Machine-learning estimates, not calculations

ML-predicted r²SCAN+rVV10 predicts that hexagonal Cd(101̄0) on a tetragonal TaO₂(110) substrate has a work of interfacial separation of 0.96 J/m².
ML-predicted r²SCAN+rVV10 predicts that trigonal Zr₅Te₆(101̄0) on a tetragonal MnIr(110) substrate has a work of interfacial separation of 2.59 J/m².
ML-predicted r²SCAN+rVV10 gives tetragonal ZnF₂(101) on a trigonal BaZnO₂(101̄0) substrate a work of interfacial separation of 1.28 J/m².
ML-predicted r²SCAN+rVV10 gives tetragonal Pt₂Si(100) on a cubic LaB₆(111) substrate a work of interfacial separation of 2.09 J/m².